# ML estimates for possibly hypothetical materials

With ML-r2SCAN, we obtain for neutral V_{O} in La2Bi2O7 (Fd-3m) (O-rich) a formation energy of 0.8 eV.

Calculations on NaNiNbO4 (001) (Imma) with ML-RPBE yield an adsorption energy of H by RPBE of 0.1 eV.

With ML-r2SCAN, we obtain for PaVMo9As9 (P4/m) a shear modulus of 83 GPa.

Calculations on Rb2SrZnAg2SbBr8 (C2) with ML-r2SCAN yield a formation energy of -1.2 eV/atom.

With ML-r2SCAN+rVV10, we obtain for bilayer CuAlP2Se6 (remark: this method failed a lab check) a work of separation of 0.27 J/m².

Calculations on In3Sn2Bi2 (Immm) with ML-r2SCAN+rVV10 yield an estimated band gap of 0.0 eV.

With ML-HSE06, we obtain for RbLi2B6O10Cl (P212121) an estimated band gap of 7.3 eV.

With ML-r2SCAN, we obtain for neutral V_{Se} in BaCuSeF (P4/nmm) (Se-rich) a formation energy of 3.0 eV.